Compound; Space group; Functional; Distance to the next valence band [eV]
SmNTe; Pnma; ML-r²SCAN+rVV10; 0.013